- Sb(0001) on Zr-ended SrZrO3(101) (orthorhombic perovskite structure): ML-r2SCAN+rVV10 with HSE06 band edges n-type Schottky barrier 2.84 eV
- GeS(001) (Pnma) covered by Sr2TiO4(110) (I4/mmm): ML-r2SCAN+rVV10 (remark: this method failed a lab check) work of separation per unit area 0.61 J m-2
- AlGaN2(000-1)–Mo3Si interface: ML-r2SCAN specific interface energy γ_i 1.69 J m-2
- hexagonal MgSe (magnesium selenide) [P6_3mc, no. 186], T = 300 K: ML-r2SCAN+rVV10 κ_L (isotopically pure) 25.1 W/mK
- TiN(110) contact to 1L WS2: ML-r2SCAN+rVV10 with HSE06 band edges (remark: this method failed a lab check) n-type Schottky barrier 0.32 eV
- monoclinic Na4Ge2HN3 [C2/m, no. 12], (110) facet: ML-r2SCAN surface energy γ 0.49 J m-2
- Ga2O3(10-11) (R-3c) covered by BiOCl(001) (P4/nmm), fit 2: ML-r2SCAN+rVV10 (remark: this method failed a lab check) work of separation per unit area 0.38 J m-2
- Y5GeSe5 [C2/m], (20-1) surface: ML-r2SCAN+rVV10 surface energy γ 0.74 J m-2
- triclinic Ru3Al2Si3 [P-1, no. 2], B_Si: ML-r2SCAN with HSE06 band edges (remark: further charges may be stable) (-/0) level relative to the valence band maximum 0.00 eV
- amorphous La0.39Si0.32Ti0.29O1.805: an ML model of a learned potential mass density ρ_m 4.61 g/cc
- two-layer HgNiS4: ML-r2SCAN+rVV10 (remark: this method failed a lab check) separation energy per unit area 0.461 J m-2
- cubic Cd3ZnTe4 [P-43m, no. 215], In_Cd: ML-r2SCAN+rVV10 with HSE06 band edges (remark: further charges may be stable) (0/+) level relative to the valence band maximum 1.70 eV
- LaZnFeSnO6 [Pc]: ML-r2SCAN+U high-frequency dielectric constant 4.77
- YIn23Al8P32 [P-42m]: ML-r2SCAN hole effective mass m_p* 0.68 mₑ
- amorphous Al0.53K0.16Si0.16B0.15O1.42: ML-r2SCAN+rVV10 (remark: a learned potential made the glass) material density 2.42 g/cc
- tetragonal Ru4AlSi3 [P4/mmm, no. 123], (212) facet: ML-r2SCAN WF 4.68 eV
- Au in Pd at 450 K: ML-r2SCAN ΔG_seg at grain boundaries -0.17 eV
- orthorhombic KAs2Se3 [Pnma, no. 62], Cl_Se: ML-HSE06 (remark: further charges may be stable) (0/+) level relative to the valence band maximum 1.28 eV
- Ru(0001) in contact with WSi2(101) (molybdenum disilicide structure): ML-r2SCAN+rVV10 (remark: this method failed a lab check) interface separation energy 4.66 J m-2
- TiAl(101) (P4/mmm) covered by TlInSe2(100) (I4/mcm): ML-r2SCAN+rVV10 (remark: this method failed a lab check) work of separation per unit area 1.53 J m-2
- monoclinic CsCu3TiSe4 [P2, no. 3]: ML-r2SCAN+rVV10 lattice contribution to the thermal conductivity at room temperature (directional average, single isotope per element, r2SCAN + BTE) 0.92 W/mK
- AlSb(110)–Nb5Si3 interface: ML-r2SCAN specific interface energy γ_i 1.35 J m-2
- PrCuO3 [Pnma]: ML-r2SCAN+U, with HSE06's ε∞ total (electronic + ionic) dielectric constant 15.6
- rhombohedral Fr2TlBiSe4 [R-3m, no. 166], neutral V_Se, Se-rich chemical potentials: ML-r2SCAN+rVV10 defect formation energy 1.41 eV